Approximate values from a learned model (not first-principles results):

Zr8Zn2Ge (C2/m)
functional: ML-r²SCAN
rms Fermi velocity: 2.29 ×10⁵ m/s

PdPtRhAg (R3m)
functional: ML-r²SCAN
bulk over shear modulus: 2.81